compound, symmetry, functional, density of states at the Fermi level [per eV per atom]
Mo6 Se8 Ti1, P-1, ML-r²SCAN, 0.264
Au1 S1 Si1, Pmn21, ML-r²SCAN, 0.281